Compound; Symmetry; Case; Theory; Remark; Result
junction between La0.5Bi0.5LuO3 and SrTiO3 on a (001) SrGeO3 substrate; -; -; an ML model of a dielectric-dependent hybrid + SOC; this method failed a lab check; valence band lineup (first layer measured from the second layer) 1.10 eV
Hf3Sc electrode on a-SiO2; -; -; ML-r2SCAN meta-GGA; "a learned potential made the glass; this method failed a lab check"; metal gate effective work function 3.52 eV
P-4m2 InGaSb2(100) [zincblende (110)] covered by Fm-3m NdSb(100); -; -; ML-r2SCAN+rVV10 with HSE06 band edges; "this method failed a lab check; 4f levels left out"; n-type Schottky barrier height 0.09 eV
GeIn4Se4; Pa-3, no. 205; -; ML-r2SCAN+rVV10; -; εs 12.6
LaMnS8SrY6; Cmcm, no. 63; -; ML-HSE06 hybrid DFT; -; predicted band gap 0.00 eV
yttrium pyrosilicate (Y2Si2O7); P2_1/c, no. 14; Cl-for-O substitution; ML-HSE06 hybrid DFT; further charges may be stable; acceptor level (0/-) above Ev 5.41 eV
Gd3NdO14Si4; R-3m, no. 166; (11-20) slab; ML-r2SCAN meta-GGA; 4f levels left out; ionisation energy 5.55 eV
K2Mn2US6; C2/m; neutral U vacancy, U-rich; ML-r2SCAN meta-GGA; -; formation energy 7.18 eV
bilayer MgIn2Se4; -; -; ML-r2SCAN+rVV10; this method failed a lab check; separation work 0.256 J m⁻²
MgHfO3; R-3; interstitial Hf, in the growth that favours it most; ML-r2SCAN with HSE06 band edges; further charges may be stable; formation energy with the Fermi level at midgap -0.33 eV
amorphous SiC:H (60 at.% Si, 28 at.% C and 12 at.% H, 2.586 g/cm3); -; -; ML-r2SCAN+rVV10; a learned potential made the glass; E_form 0.18 eV/atom
two-layer SbPO3; -; -; ML-r2SCAN+rVV10; this method failed a lab check; separation work 0.316 J m⁻²
amorphous Si37Te48Ga15; -; -; ML-r2SCAN meta-GGA; a learned potential made the glass; static relative permittivity εr 12.4
Cl5FeS2Y2; Pc, no. 7; -; ML-r2SCAN meta-GGA; -; predicted band gap 1.26 eV
junction between In0.6875Ga0.3125As and AlAs0.25Sb0.75 on a (001) In0.625Al0.375As substrate; -; -; ML-HSE06 + SOC; this method failed a lab check; valence band lineup (first layer measured from the second layer) -0.18 eV
O4SnSr3; Pmn2_1, no. 31; -; ML-r2SCAN meta-GGA; without LO-TO splitting; ω_max(Γ) 541 1/cm
amorphous Si–Al–O–N (27.4 at.% Si, 11.2 at.% Al, 41.2 at.% O and 20.3 at.% N); -; -; an ML model of a learned potential; -; ρ 2.68 g cm⁻³
P2_1/c Pt5Se4(001)/P4/mmm K2PdCl4(111); -; -; ML-r2SCAN+rVV10; this method failed a lab check; interface separation energy 0.38 J m⁻²
Sm3SbO7; Cmcm; -; ML-r2SCANh; -; high-frequency dielectric constant 3.92
GaAs covered by a-B0.6Hf0.4O1.7; -; -; ML-r2SCAN with hybrid band edges; "a learned potential made the glass; this method failed a lab check"; electron tunneling barrier 2.91 eV
Ba4Zn3Mg; Pmm2; (013) surface; ML-r2SCAN meta-GGA; -; E_surf 0.43 J m⁻²
La(111) on MoSi-ended Mo3Si(001) (A15 structure); -; -; ML-r2SCAN+rVV10; this method failed a lab check; work of interfacial separation per unit area 3.06 J m⁻²
AuBaCuS2; Cmme, no. 67; -; ML-r2SCAN meta-GGA; -; average electron effective mass 0.42 mₑ
RhO2 on ZnO(000-1); -; -; ML-r2SCAN with HSE06 band edges; this method failed a lab check; n-type Schottky barrier height 1.52 eV
junction between GaN and Cd0.125Zn0.875O on a (0001) In0.0625Al0.9375N substrate; -; -; ML-HSE06 + SOC; this method failed a lab check; conduction band lineup (second layer measured from the first layer) -0.74 eV
CuGaMg2S4; I-42m, no. 121; -; ML-r2SCAN meta-GGA; -; effective mass of a hole (m*h) 2.81 mₑ
junction between β-In0.25Ga1.75O3 and β-Al0.75In0.5Ga0.75O3 on a (010) β-Al1.5In0.5O3 substrate; -; -; an ML model of a dielectric-dependent hybrid + SOC; this method failed a lab check; conduction band lineup (second layer measured from the first layer) 0.20 eV
I4/mcm Mo2B(001)/Fm-3m Al(111); -; -; ML-r2SCAN+rVV10; this method failed a lab check; interface separation energy 4.35 J m⁻²
junction between Ba0.5Sr0.5Sn0.5Ti0.5O3 and SrHfO3 on a (001) SrTiO3 substrate; -; -; an ML model of a dielectric-dependent hybrid + SOC; this method failed a lab check; valence band lineup (first layer measured from the second layer) 0.08 eV
Rh2Te2Y7; P1, no. 1; -; ML-r2SCAN meta-GGA; -; predicted band gap 0.00 eV
CaMg6Y5; I4_1/amd, no. 141; -; ML-r2SCAN meta-GGA; -; plasma energy ħω_p 2.84 eV
junction between PbTiO3 and KNb0.5Sb0.5O3 on a (001) K0.5Ag0.5NbO3 substrate; -; -; an ML model of a dielectric-dependent hybrid + SOC; this method failed a lab check; conduction band lineup (second layer measured from the first layer) 0.76 eV